Estimates, from a fitted model

Columns: ML-estimated volume per atom [Å³ per atom]; ML-estimated bulk modulus B [gigapascals]; ML-estimated linear thermal expansion coefficient [10⁻⁶/K]
AgMgSBr (Pmma) = 22.7 39.2 19.1
K2ScTlS4 = 26.0 28.4 21.8
HgTeBr7 = 34.1 11.4 32.9
KTaS2 = 19.64 85 12.0
Cs2Cr14Tb3O14 = 13.17 113 13.3
KSmMgTe3 = 34.5 22.6 20.4
Rb4Bi2CdBr12 = 35.9 16.5 29.8
V5Si0.85Ge0.15B2 = 11.38 221 8.6